monoclinic CdZr(AsO4)2 (C2/m, #12) | ML-r²SCAN | electronic dipole polarizability 18.0 Å³ per formula unit
monoclinic CrSb2 (C2/c, #15) | ML-r²SCAN | maximum plasma frequency 3.34 eV
tetragonal Sr8As5Br (I-4, #82) | ML-HSE06 | predicted direct gap Eg,dir with spin-orbit coupling included 1.90 eV
tetragonal TbTi7Si4 (I4/mcm, #140) | ML-r²SCAN | transverse speed of sound 3.89 km s⁻¹